According to ML-r²SCAN+rVV10, glassy Ag–Ge–Te–Se (7 at.% Ag, 22 at.% Ge, 46 at.% Te and 25 at.% Se) (remark: a learned potential made the glass) has a volumetric mass density of 5.4 g/cm^3.

At the ML-r2SCAN meta-GGA level, the Pd2As/4H-SiC (000-1) interface shows an energy per unit interface area of 1.0 J m⁻².